Yes — the room-temperature ML-estimated lattice constant c of Ti4Ni0.9Bi2C0.1 (space group I4/mcm) is 6.09 Å.

Yes — the room-temperature ML-estimated highest zone-center phonon frequency of Ba2CrCdO6 is 840 cm⁻¹.